Estimates, from a fitted model

Ba2Al2O5 (Pnma, No. 62) possesses an ML-estimated enthalpy of formation of -3.42 eV/at..
Li2KP possesses an ML-estimated fundamental gap of 1.92 electron volts.
Cd2Fe2O9Rh possesses an ML-estimated fundamental gap of 1.83 electron volts.
Pd0.55Au0.45 possesses an ML-estimated volume modulus of 190 gigapascals.